All values below are estimates from a machine-learned model of what the named method would give, not calculations or measurements. Some random noise has been added.

ML-estimated DFT-HSE06 puts the association energy for neutral defects (positive = bound) for the (Ru_Si + Li_i) complex in diamond cubic Si at about 1.23 eV.
Note that the ML-estimated DFT-HSE06 E_bind for neutral pair from neutral constituents (isolated defects minus complex) for Co on Ge's site next to Ta on Ge's site in zinc-blende SiGe (F-43m, an ordered alloy) is about 2.0 eV.
Turning to an Ag–Nb defect pair (Ag_Si–Nb_i) in zinc-blende Si0.5Ge0.5 (ordered alloy phase), the ML-estimated DFT-HSE06 binding energy (positive if they attract) (between neutral defects) amounts to 1.68 eV.
For the complex formed by substitutional Pd on the Ge site and substitutional Ca on the Ge site in zincblende SiGe (chemically ordered alloy), the pair binding energy (isolated defects minus complex) for neutral defects expected from ML-estimated DFT-HSE06 is about 1.0 eV.
If you need the E_bind (neutral defects, positive = bound) for a substitutional barium impurity paired with a substitutional manganese impurity (Ba_Si–Mn_Si) in diamond cubic Si, ML-estimated DFT-HSE06 gives about 1.7 eV.
We consider Co on Si's site next to interstitial W in zinc-blende SiGe (F-43m, an ordered alloy), for which the ML-estimated DFT-HSE06 binding energy (positive if they attract) (between neutral defects) is 2.4 eV.
Entry for a single manganese interstitial held at the Mg2V complex in diamond-cubic Ge (Fd-3m): ML-estimated DFT-HSE06 trap binding energy (last interstitial only, all species neutral, positive if trapped) = about 2.1 eV.
According to ML-estimated DFT-HSE06, the pair binding energy (neutral pair from neutral constituents, positive if bound) for the carbon-phosphorus pair (CSi–PSi) in zinc blende Si0.5Ge0.5 (long-range-ordered alloy) equals 0.6 eV.
At the ML-estimated DFT-HSE06 level, the E_bind (neutral defects, > 0 is attractive) for C on Ge's site next to Cu on Ge's site in zinc-blende SiGe (F-43m, an ordered alloy) is about -0.28 eV.
In this work, the binding energy of the complex (neutral defects, energy cost of separating the pair) for the B–Sr complex (B_{Ge}–Sr_{Si}) in zinc-blende SiGe (an ordered alloy) at the ML-estimated DFT-HSE06 level is 0.9 eV.
Note on a pair made of bismuth incorporated on the silicon sublattice and a hafnium interstitial in zinc blende SiGe (alloy with ordered site occupancy): complex binding energy (neutral pair from neutral constituents, isolated defects minus complex) with ML-estimated DFT-HSE06 is about -0.1 eV.
The ML-estimated DFT-HSE06 value of the complex binding energy (isolated defects minus complex) for neutral pair from neutral constituents for Br on a lattice site next to Ga on a lattice site in diamond cubic elemental silicon (Fd-3m) is about 2.3 eV.
Going by ML-estimated DFT-HSE06, the binding energy of the complex for neutral pair from neutral constituents (isolated defects minus complex) for an interstitial boron atom paired with substitutional ruthenium in elemental silicon should be about 2.1 eV.
As for a vacancy decorated with four N on adjacent substitutional sites in diamond cubic Si (Fd-3m) after capturing an interstitial titanium atom, the attachment energy (one extra neutral interstitial joining a neutral cluster, positive if bound) with ML-estimated DFT-HSE06 comes out at about 0.7 eV.
